Surrogate-model predictions

formula  functional  remark  result
tetragonal Nb<sub>4</sub>N<sub>5</sub> (100) covered by tetragonal Hf<sub>2</sub>Ge (101)  ML-estimated r2SCAN+rVV10  -  work of separation (WoS) 3.18 J m⁻²
rhombohedral RbNdS<sub>2</sub> (10-14) covered by orthorhombic titanium monosilicide (110)  ML-estimated r2SCAN+rVV10  this method failed a lab check: work of separation  work of separation (WoS) 0.75 J m⁻²
orthorhombic germanium monosulfide (100) covered by hexagonal Pm (0001)  ML-estimated r2SCAN+rVV10  this method failed a lab check: work of separation  work of separation (WoS) 2.11 J m⁻²
cubic LaMg<sub>2</sub> (111) covered by cubic copper (110)  ML-estimated r2SCAN+rVV10  -  work of separation (WoS) 2.59 J m⁻²
cubic CuAu<sub>3</sub> (110) covered by rhombohedral molybdenum diboride (10-14)  ML-estimated r2SCAN+rVV10  -  work of separation (WoS) 2.71 J m⁻²
tetragonal NbRu (101) covered by cubic TiTc (110)  ML-estimated r2SCAN+rVV10  -  work of separation (WoS) 6 J m⁻²
rhombohedral copper aluminum oxide (01-12) covered by cubic iron rhodium (110)  ML-estimated r2SCAN+rVV10  this method failed a lab check: work of separation  work of separation (WoS) 1.49 J m⁻²
hexagonal niobium diselenide (0001) covered by tetragonal niobium tetratelluride (111)  ML-estimated r2SCAN+rVV10  -  work of separation (WoS) 0.35 J m⁻²
cubic LaPb<sub>3</sub> (110) covered by tetragonal yttrium disilicide (001)  ML-estimated r2SCAN+rVV10  -  work of separation (WoS) 1.5 J m⁻²
tin (100)/zirconium monosilicide (111) interface  ML-estimated r2SCAN+rVV10  this method has passed no lab check, and failed one on pairs that react  interfacial cleavage energy 1.64 J m⁻²
monoclinic niobium pentoxide (100) covered by hexagonal molybdenum monocarbide (10-10)  ML-estimated r2SCAN+rVV10  this method failed a lab check: work of separation  work of separation (WoS) 1.33 J m⁻²
CoAl(110) on Ta2C(01−12) (anti-CdI2 structure)  ML-estimated r2SCAN+rVV10  this method has passed no lab check, and failed one on pairs that react  interfacial cleavage energy 3.57 J m⁻²
cubic barium telluride (100) covered by cubic copper (110)  ML-estimated r2SCAN+rVV10  this method failed a lab check: work of separation  work of separation (WoS) 1.04 J m⁻²
Pm-3m PrB6(111) on Fm-3m RbBr(100)  ML-estimated r2SCAN+rVV10  this method failed a lab check: work of separation  work of separation (WoS) 0.36 J m⁻²
cubic sodium (100) covered by cubic indium monotelluride (110)  ML-estimated r2SCAN+rVV10  -  work of separation (WoS) 1.12 J m⁻²
trigonal IrGe<sub>4</sub> (0001) covered by orthorhombic Pt<sub>2</sub>Ge<sub>3</sub> (100)  ML-estimated r2SCAN+rVV10  -  work of separation (WoS) 2.52 J m⁻²
tetragonal magnesium germanium phosphide (100) covered by orthorhombic Pd<sub>2</sub>B (101)  ML-estimated r2SCAN+rVV10  this method failed a lab check: work of separation  work of separation (WoS) 1.97 J m⁻²
hexagonal Ti<sub>2</sub>AlN (0001) covered by cubic yttrium phosphide (100)  ML-estimated r2SCAN+rVV10  -  work of separation (WoS) 2.65 J m⁻²
titanium dioxide (100) [P4<sub>2</sub>/mnm] covered by tetragonal gold(I) iodide (001)  ML-estimated r2SCAN+rVV10  -  work of separation (WoS) 0.24 J m⁻²
Cmc21 Rb2S3(110) on Pmn21 Cu2MgSiSe4(010)  ML-estimated r2SCAN+rVV10  -  work of separation (WoS) 0.43 J m⁻²
cubic hafnium oxide (111) covered by hexagonal lithium peroxide (10-12)  ML-estimated r2SCAN+rVV10  -  work of separation (WoS) 1.68 J m⁻²
tetragonal barium trisulfide (100) covered by cubic zinc selenide (111)A  ML-estimated r2SCAN+rVV10  -  work of separation (WoS) 0.71 J m⁻²
hexagonal beryllium (0001) covered by cubic ScNi<sub>2</sub> (111)  ML-estimated r2SCAN+rVV10  -  work of separation (WoS) 4.23 J m⁻²
cubic SrHg (100) covered by cubic ruthenium aluminide (100)  ML-estimated r2SCAN+rVV10  -  work of separation (WoS) 2.81 J m⁻²
cubic barium stannate (110) covered by cubic thorium dioxide (110)  ML-estimated r2SCAN+rVV10  -  work of separation (WoS) 1.52 J m⁻²
R-3m MgCN2(01-12) on Pnma BaBr2(100)  ML-estimated r2SCAN+rVV10  -  work of separation (WoS) 0.52 J m⁻²
cubic cobalt aluminide (110) covered by orthorhombic Cu<sub>3</sub>Al (100)  ML-estimated r2SCAN+rVV10  -  work of separation (WoS) 3.81 J m⁻²
cubic nickel monoaluminide (110) covered by tetragonal iridium oxide (100)  ML-estimated r2SCAN+rVV10  -  work of separation (WoS) 3.41 J m⁻²
hexagonal molybdenum monocarbide (11-20) covered by hexagonal manganese antimonide (10-10)  ML-estimated r2SCAN+rVV10  -  work of separation (WoS) 2.44 J m⁻²
cubic gallium antimonide (100) covered by tetragonal Sr<sub>2</sub>Nb<sub>5</sub>O<sub>9</sub> (001)  ML-estimated r2SCAN+rVV10  this method failed a lab check: work of separation  work of separation (WoS) 1.13 J m⁻²
Cmcm AgCuS(001) on Cmcm La3TaO7(110)  ML-estimated r2SCAN+rVV10  -  work of separation (WoS) 1.24 J m⁻²
tetragonal SrZnF<sub>4</sub> (112) covered by cubic Mo<sub>3</sub>Ga (110)  ML-estimated r2SCAN+rVV10  this method failed a lab check: work of separation  work of separation (WoS) 1.57 J m⁻²